# Properties predicted by machine learning for possibly hypothetical materials (not simulated directly)

LuRbSe3Zn in No. 63 by ML-r²SCAN+rVV10 shifted to the HSE06 gap -> direct absorption at 589 nm 0 per μm
In5LaPd in No. 123 by ML-r2SCAN meta-GGA -> colour CIELAB (L*) 85
YO in Pnma by ML-r²SCAN+rVV10 -> cohesive energy 6.8 eV/atom
glassy Zr-H (28 at.% H, balance Zr, ρ = 2.163 g/cm³) by ML-r²SCAN+rVV10 (remark: a learned potential made the glass; the potential biases the coordination) -> mean coordination 9
Ac7Sc7CdSe7O15 in P-1 by ML-r²SCAN + SOC -> conduction spin splitting coefficient α 0.000 eV Å
IrNiSr2Zn6 in No. 166 by ML-r2SCAN meta-GGA -> colour CIELAB (L*) 72
Nd10O3Sn4 in No. 139 by ML-r2SCAN meta-GGA -> hydrostatic bulk modulus 76 GPa
HgLa2O6Ti in No. 14, Hg on the La site, in the growth limit that most favours this defect by ML-r²SCAN with HSE06 band edges (remark: further charges may be stable) -> formation energy with Fermi level at valence band top (charge +1) 1.1 eV